Predictions of a model fitted to DFT (not first-principles results)

With ML-DFT-r2SCAN, we obtain for Th(AsO4)F (space group C2/m) a hole effective mass of 4.2 m0.
Calculations on Ga3RhO6 (space group R3) with ML-r2SCAN+rVV10 yield a hole effective mass of 3.9 m0.
Calculations on AuCa₄Sb₃ (space group #15) with ML-DFT-r2SCAN yield a hole effective mass of 0.52 m0.
Calculations on O₇SbSc₃ (space group #63) with ML-DFT-r2SCAN yield a hole effective mass of 1.47 m0.
Calculations on SrCaAs2O7 (space group P-1) with ML-DFT-r2SCAN yield a hole effective mass of 10.7 m0.
Calculations on CaO₁₄Os₂P₄ (space group #15) with ML-r2SCAN+U yield a hole effective mass of 4.1 m0.
Calculations on Sc2TiNiGeF14 (space group C2/m) with ML-DFT-r2SCAN yield a hole effective mass of 5.4 m0.
Calculations on FeSnTeSe (space group P21) with ML-r2SCAN+rVV10 yield a hole effective mass of 1.59 m0.